# Approximate values from a learned model (not first-principles results)

According to ML-DFT (PBEsol), the (120) facet of Li3VO4 (space group Pmn21) has a surface energy γ of 0.51 J m-2.
According to ML-r²SCAN+rVV10, the (001) surface of K2Sr2PuO6 (space group C2/m) has a surface energy γ of 0.55 J m-2.
According to ML-DFT (r2SCAN), the (101) surface of SrIn2GeO6 (space group Ibca) has a surface energy γ of 1.05 J m-2.
According to ML-DFT (r2SCAN), the (010) facet of Sr3Ca2U5O20 (space group Cmcm) has a surface energy γ of 0.80 J m-2.
At the ML-DFT (r2SCAN) level, the (100) facet of GeZnAl (space group Pnma) shows a surface energy γ of 0.62 J m-2.
According to ML-r²SCAN+rVV10, the (001) facet of Cd2I3Br (space group Cm) has a surface energy γ of 0.12 J m-2.
According to ML-DFT (r2SCAN), the (101) facet of AgCuHgPS4 (space group I-4) has a surface energy γ of 0.27 J m-2.
According to ML-DFT (PBEsol), the (100) facet of V4W3Se12 (space group I4/mmm) has a surface energy γ of 0.50 J m-2.